Q: What does ML-r2SCAN with HSE06 band edges give for Zr at the Mg position in orthorhombic Mg3HgO4 [Cmmm] (remark: further charges may be stable)?
A: The transition level above valence band (+1/0) is 2.1 eV.